Tl2SeOF4 [Pc] by ML-r2SCAN => VB1–VB2 splitting 0.027 eV
Mg3GaN3 [Cmcm] by ML-r2SCAN shifted to the HSE06 gap => refractive index along the c axis at 589 nm 2.59